Values estimated by a neural network for real and hypothetical materials:

When Sr10Zr3AlCuSe18 (P21) is calculated with ML-DFT-r2SCAN, the hole effective mass mp* is 4.8 m₀. When Sr2Eu(PO4)2 (#166) is calculated with ML-DFT-r2SCAN, the hole effective mass mp* is 41 m₀. We ran ML-r2SCAN+rVV10 on CaSb2O4 (#12) and found that its hole effective mass mp* is 1.58 m₀. We ran ML-DFT-r2SCAN on LuHfTaN4 (#62) and found that its hole effective mass mp* is 0.74 m₀. We ran ML-r2SCAN+U on RbLiTi(AsO4)2 (#14) and found that its hole effective mass mp* is 11.5 m₀. We ran ML-DFT-r2SCAN on Sr4La2Mg3NiB6O20 (#2) and found that its hole effective mass mp* is 10.4 m₀. We ran ML-DFT-r2SCAN on MgTe6O13 (#148) and found that its hole effective mass mp* is 4.1 m₀. When AcLaRuO5 (#14) is calculated with ML-DFT-r2SCAN, the hole effective mass mp* is 6.3 m₀. When Pb3La2Sn3S12 (Pmc21) is calculated with ML-DFT-r2SCAN, the hole effective mass mp* is 1.39 m₀. We ran ML-DFT-r2SCAN on AuHf7O16 (#1) and found that its hole effective mass mp* is 7.1 m₀. We ran ML-DFT-r2SCAN on CsLiMo3O10 (#62) and found that its hole effective mass mp* is 6.9 m₀. We ran ML-DFT-r2SCAN on Li16Ta15PO48 (#8) and found that its hole effective mass mp* is 5.2 m₀. We ran ML-r2SCAN+U on CuPt(PO4)(OH) (#2) and found that its hole effective mass mp* is 4.4 m₀. We ran ML-DFT-r2SCAN on AgBi3S5 (#12) and found that its hole effective mass mp* is 0.55 m₀. We ran ML-DFT-r2SCAN on Ba2InNbO6 (#99) and found that its hole effective mass mp* is 1.49 m₀. When BeMgGe2O6 (P-4m2) is calculated with ML-DFT-r2SCAN, the hole effective mass mp* is 3.4 m₀. We ran ML-r2SCAN+rVV10 on LiTl2InCl6 (#225) and found that its hole effective mass mp* is 1.43 m₀. When K2MnVF6 (Fm-3m) is calculated with ML-r2SCAN+U+rVV10, the hole effective mass mp* is 17.8 m₀. When C4H12Cl2O10Se2P2 (#14) is calculated with ML-r2SCAN+rVV10, the hole effective mass mp* is 7.4 m₀. We ran ML-DFT-r2SCAN on Er2Mg3Al9Si3N17 (#121) and found that its hole effective mass mp* is 2.93 m₀. When Hf7Zr(CN2)16 (#5) is calculated with ML-DFT-r2SCAN, the hole effective mass mp* is 3.2 m₀. When Bi4OTe3IF3 (P-3m1) is calculated with ML-DFT-r2SCAN, the hole effective mass mp* is 0.71 m₀. When ErNi2ScO5 (#2) is calculated with ML-r2SCAN+U, the hole effective mass mp* is 3.6 m₀. We ran ML-DFT-r2SCAN on AlCr3Ge4O14 (#15) and found that its hole effective mass mp* is 10.6 m₀.